Calculated results with some random noise added

wurtzite ZnO, nearest-neighbour pair of a vacant Zn site and In on the Zn sublattice; approximate HSE06; transition level below conduction band (+1/0) 2.02 eV
α-Al2O3, H interstitial directly beside H at an interstitial site; approximate HSE06; binding energy for all-neutral constituents 4.21 eV
rutile GeO2 in P42/mnm, As on Ge's site next to As on Ge's site; approximate HSE06; binding energy with pair and constituents neutral 0.36 eV
2H-MoS2, Nb on Mo's site next to Se on S's site; approximate HSE06; equilibrium binding energy at mid-gap -0.2 eV
MgO, Ga_int carrying total charge +1, rock-salt; approximate r2SCAN; activation energy for migration (in all three dimensions) 1.34 eV
wurtzite GaN, complex of a C_Ga substitution and sulfur at a nitrogen site; approximate HSE06; binding energy (positive if they attract) (Fermi level at mid-gap) 0.84 eV
diamond cubic Si, gold in place of one silicon atom next to interstitial oxygen; approximate HSE06; transition level above valence band (+1/0) 0.55 eV
zircon, ZrSiO4, F on O's site next to a vacancy of O; approximate HSE06; association energy for F_O(+1) + v_O(0) → F_O–v_O(+1) 0.57 eV
zinc-blende GaP in F-43m, missing P atom; approximate HSE06 (remark: v_P(-3) can rearrange into a lower defect; v_P can rearrange into a lower defect; a lower state of v_P(-3) may be missing); position of the -1/-3 level above the VBM 1.76 eV
HfZrO4 in Pc, complex of Ga in place of one Hf atom and a vacant O site, an ordered alloy; approximate HSE06; transition level above valence band (-1/-2) 5.34 eV
monoclinic HfO2, N on O's site next to Sn on Hf's site; approximate HSE06; fixed-charge binding energy (q = +4) -0.26 eV
beta-Ga2O3, F_O-Ge_Ga pair; approximate HSE06; binding energy (positive if they attract) (F_O(+1) + Ge_Ga(+1) → F_O–Ge_Ga(+2)) -0.93 eV
β-Si3N4, complex of a germanium atom occupying a silicon site and phosphorus in place of one silicon atom; approximate HSE06 (remark: Ge_Si–P_Si(-3) has rearranged away from the named sites; some electrons of Ge_Si–P_Si(-3) may be the host's own; Ge_Si–P_Si(-5) has rearranged away from the named sites; some electrons of Ge_Si–P_Si(-5) may be the host's own; Ge_Si–P_Si(-5) may not be converged); -3/-5 charge-state transition energy above the VBM 5.37 eV
3C-SiC, substitutional B on the Si site with one B atom in place of a host Si atom as its nearest neighbour; approximate HSE06; charge-conserving binding energy for B_Si(-1) + B_Si(-1) → B_Si–B_Si(-2) -0.46 eV
Nb, Nb-site Pd with an adjacent Nb vacancy, bcc; approximate r2SCAN; rate-limiting migration barrier (in all three dimensions) 0.77 eV
α-quartz SiO2, C_O-Ga_Si complex; approximate HSE06 (remark: C_O–Ga_Si can rearrange into a lower defect); transition level for 0/-1 relative to the VBM 4.46 eV
cubic Y2O3 in Ia-3, Si_Y-O_i pair; approximate HSE06; binding energy (positive if they attract) (Si_Y(+1) + O_i(0) → Si_Y–O_i(+1)) 0.93 eV
monoclinic ZrO2, nearest-neighbor pair of Cl on the O site and C substituting for O; approximate HSE06 (remark: a level of C_O–Cl_O may be missing); transition level for +3/-1 relative to the VBM 2.82 eV
InP, +4 state of the Ti interstitial, zinc-blende; approximate HSE06; migration barrier (in all three dimensions) 2.12 eV
bixbyite In2O3, F interstitial beside a N_O substitution; approximate HSE06 (remark: N_O–F_i(+3) can rearrange into a lower defect; N_O–F_i(+3) is lower with its parts further apart; N_O–F_i can rearrange into a lower defect; F_i can rearrange into a lower defect); binding energy for N_O(+4) + F_i(-1) → N_O–F_i(+3) 0.89 eV
crystalline InGaZnO4, with Ga and Zn ordered in rows, nearest-neighbour pair of a single Sn atom replacing In and Si on the Ga sublattice; approximate HSE06; binding energy (positive if they attract) (Fermi level at the valence band's top) -0.51 eV
BN in F-43m, V_B-V_N pair; approximate HSE06 (remark: v_N can rearrange into a lower defect); pair binding energy (v_B(0) + v_N(+2) → v_B–v_N(+2)) 2.95 eV
La2O3, W atom at an interstitial site carrying total charge +2, hexagonal; approximate HSE06; migration barrier (within the (0 0 1) plane) 1.94 eV
wurtzite AlN, Zn-on-Al substitution as a nearest neighbour of the N vacancy; approximate HSE06; binding energy associated with Zn_Al(-1) + v_N(0) → Zn_Al–v_N(-1) 0.62 eV